Estimates for ideal, clean interfaces

ML-predicted r2SCAN+rVV10 run on Y₃Ge₄ (001) [Cmcm]/BaSnO₃ (100) [Pm-3m] (remark: this method failed a lab check: work of separation) finished: work of separation = 2.32 J/m²
ML-predicted r2SCAN+rVV10 run on InN (11-20) [P6₃mc]/CdGeAs₂ (100) [I-42d] finished: work of separation = 1.4 J/m²
ML-predicted r2SCAN+rVV10 run on LiGa (111) [Fd-3m]/WSi₂ (110) [I4/mmm] finished: work of separation = 1.94 J/m²
ML-predicted r2SCAN+rVV10 run on W (110) [Im-3m]/SrPd₅ (10-10) [P6/mmm] finished: work of separation = 4.55 J/m²
ML-predicted r2SCAN+rVV10 run on PrHg (100) [Pm-3m]/MoSi₂ (110) [I4/mmm] finished: work of separation = 2.88 J/m²
ML-predicted r2SCAN+rVV10 run on NbGe₂ (10-10) [P6₂22]/AlAs (110) [F-43m] (remark: this method failed a lab check: work of separation) finished: work of separation = 1.44 J/m²
ML-predicted r2SCAN+rVV10 run on Mo (110) [Im-3m]/NaHoS₂ (10-14) [R-3m] (remark: this method failed a lab check: work of separation) finished: work of separation = 1.64 J/m²
ML-predicted r2SCAN+rVV10 run on ZrPtGe (001) [Pnma]/Zn (10-10) [P6₃/mmc] finished: work of separation = 2.44 J/m²